Approximate values from a learned model for possibly hypothetical materials (not calculations).

| formula | symmetry | case | functional | remark | result |
|---|---|---|---|---|---|
| BN(110) (zinc blende type)/Hf(0001) interface | - | - | ML-r2SCAN+rVV10 | this method failed a lab check | work of separation (WoS) 3.2 J/m2 |
| HgCdTe2 | P42/m | - | ML-DD-r2SCANH with spin-orbit coupling | - | estimated E_gap 2.1 eV |
| Ga₀.₅Al₀.₅Sb/CdS interface grown on InAs(110) | - | - | ML-HSE06 with spin–orbit coupling | this method failed a lab check | conduction band offset of CdS with respect to Al₀.₅Ga₀.₅Sb -1.1 eV |
| thortveitite-structured Y₂Si₂O₇(111)/V(110) interface | - | - | ML-r2SCAN+rVV10 with HSE06 band edges | - | n-type Schottky barrier height 1.8 eV |
| orthorhombic Mn₄Te₃Pt₆Se₁₅S₂ | Cmce | - | ML-DFT-HSE06 | - | estimated E_gap 0.7 eV |
| tetragonal Sc₄Ni₁₅Al | P4/mmm | - | ML-DFT-r2SCAN | - | unscreened plasma frequency 3.0 eV |
| orthorhombic BaCu₂Te₂ | Pnma | (100) slab | ML-DFT-r2SCAN | - | ionisation energy 3.5 eV |
| Ca2La4In3Ge6 | P1 | - | ML-DFT-r2SCAN | - | unscreened plasma frequency 2.1 eV |
| monoclinic Li₃Y(PO₄)₂ | C2/c | - | ML-DFT-r2SCAN | - | estimated E_gap 6.3 eV |
| triclinic HgAs₂S₄ | P1 | - | ML-r2SCAN+rVV10 | - | hole effective mass 1.3 m_e |
| CuGaO3 | C2/m | (100) surface | ML-DFT-r2SCAN | - | surface energy per unit area 0.3 J/m2 |
| monoclinic Ca₄Mg₁₅As₂P₁₂ | P2₁/c | - | ML-DD-RSH-CAM with spin-orbit coupling | - | estimated E_gap 1.6 eV |
| CoGa deposited on CdTe(001) | - | - | ML-DFT-r2SCAN | - | interfacial energy σ 0.8 J/m2 |
| amorphous Ge14Ga7S74Se5 | - | - | an ML model of a learned potential | - | specific mass 2.5 g/cm³ |
| ScAlSiO5 | Pnma | (011) surface | ML-DFT-r2SCAN | - | ionisation energy 7.2 eV |
| tungsten | - | dilute solid solution of titanium | ML-DFT-r2SCAN | - | heat of solution ΔH_sol from the pure element -0.7 eV |